Calculated results with some random noise added

approximate HSE run on C-type yttrium oxide, (Si(Y) + Zr(Y)) complex finished: binding energy (positive if they attract) (Si_Y(-1) + Zr_Y(+1) → Si_Y–Zr_Y(0)) = 0.5 eV
approximate HSE run on IGZO in P2/m, (Al(Ga) + N(O)) complex, an ordered alloy (remark: Al_Ga–N_O(+4) has rearranged away from the named sites; Al_Ga–N_O(+4) may not be converged; N_O(+4) may not be converged) finished: binding energy (positive if they attract) (Al_Ga(0) + N_O(+4) → Al_Ga–N_O(+4)) = -0.22 eV
approximate HSE run on silicon, (Pt(Si) + C(i)) complex (remark: Pt_Si–C_i can rearrange into a lower defect) finished: binding energy (positive if they attract) (Pt_Si(+1) + C_i(0) → Pt_Si–C_i(+1)) = 1.71 eV
approximate HSE run on gallium nitride, (B(Ga) + Li(Ga)) complex (remark: the host may rearrange around B_Ga–Li_Ga(+2)) finished: binding energy (positive if they attract) (B_Ga(+1) + Li_Ga(+1) → B_Ga–Li_Ga(+2)) = 1.06 eV
approximate HSE run on CuAu-type In0.5Ga0.5As, (Si(Ga) + Si(In)) complex, an ordered alloy (remark: Si_Ga–Si_In(+2) can rearrange into a lower defect) finished: binding energy (positive if they attract) (Fermi level at mid-gap) = -0.42 eV
approximate HSE run on polar orthorhombic hafnium oxide in Pca21, (Al(Hf) + V(O)) complex finished: binding energy (positive if they attract) (Fermi level at the conduction band's bottom) = -0.46 eV
approximate HSE run on MgO in Fm-3m, Ga on Mg's site next to N on O's site finished: binding energy (positive if they attract) (between neutral defects) = 4.17 eV
approximate HSE run on BN in F-43m, C on N's site next to Mg on B's site finished: binding energy (positive if they attract) (between neutral defects) = 1.69 eV
approximate HSE run on rutile TiO2 in P42/mnm, F on O's site next to a vacancy of O (remark: sensitive to the host's soft mode) finished: binding energy (positive if they attract) (between neutral defects) = -0.29 eV
approximate HSE run on 4H-SiC in P63mc, B on C's site next to Sc on Si's site (remark: B_C–Sc_Si can rearrange into a lower defect) finished: binding energy (positive if they attract) (between neutral defects) = 1.16 eV
approximate HSE run on monoclinic ZrO2 in P21/c, Hf on Zr's site next to Y on Zr's site (remark: the host may rearrange around Y_Zr(+1)) finished: binding energy (positive if they attract) (Fermi level at the host's own trapped hole's level) = 0.31 eV
approximate HSE run on aluminum nitride, (Ge(Al) + S(N)) complex finished: binding energy (positive if they attract) (Fermi level at the valence band's top) = -0.68 eV
approximate HSE run on β-gallium oxide in C2/m, (C(O) + Mg(Ga)) complex finished: binding energy (positive if they attract) (C_O(0) + Mg_Ga(-1) → C_O–Mg_Ga(-1)) = -1.29 eV
approximate HSE run on bixbyite indium oxide, (Si(In) + Si(In)) complex finished: binding energy (positive if they attract) (Si_In(+1) + Si_In(+1) + h⁺ → Si_In–Si_In(+3)) = 0.9 eV
approximate HSE run on rhombohedral perovskite lanthanum aluminate, (Mg(Al) + Si(Al)) complex finished: binding energy (positive if they attract) (between neutral defects) = 5.31 eV
approximate HSE run on zinc oxide, (Ag(Zn) + Li(i)) complex finished: binding energy (positive if they attract) (Ag_Zn(0) + Li_i(+1) → Ag_Zn–Li_i(+1)) = 0.24 eV
approximate HSE run on quartz-type germanium dioxide, (Hf(Ge) + Si(Ge)) complex finished: binding energy (positive if they attract) (between neutral defects) = -0.22 eV
approximate HSE run on ZrSiO4 in I41/amd, P on Si's site next to interstitial H finished: binding energy (positive if they attract) (between neutral defects) = 3.17 eV
approximate HSE run on zinc-blende ZnS in F-43m, vacancy of S next to a vacancy of S finished: binding energy (positive if they attract) (v_S(-1) + v_S(-1) → v_S–v_S(-2)) = 0.87 eV
approximate HSE run on zinc-blende Si0.5Ge0.5, (Sn(Ge) + O(i)) complex, an ordered alloy (remark: Sn_Ge–O_i(0) can rearrange into a lower defect; Sn_Ge(0) can rearrange into a lower defect) finished: binding energy (positive if they attract) (Fermi level at mid-gap) = -0.09 eV
approximate HSE run on C in Fd-3m, Mg on C's site next to interstitial H finished: binding energy (positive if they attract) (Mg_C(-1) + H_i(0) → Mg_C–H_i(-1)) = 3.78 eV
approximate HSE run on 2H-tungsten diselenide, (N(Se) + V(W)) complex (remark: N_Se–v_W(0) is lower with its parts further apart) finished: binding energy (positive if they attract) (N_Se(0) + v_W(0) → N_Se–v_W(0)) = -0.33 eV
approximate HSE run on antiferrodistortive strontium titanate, (Sc(Ti) + V(Sr)) complex (remark: sensitive to the host's soft mode; the perfect host can distort, which the reference lacks; the host may rearrange around Sc_Ti–v_Sr(0); the host may rearrange around v_Sr(0)) finished: binding energy (positive if they attract) (between neutral defects) = 0.63 eV
approximate HSE run on cuprite (cuprous oxide), (Cl(O) + H(i)) complex finished: binding energy (positive if they attract) (Fermi level at mid-gap) = 1.24 eV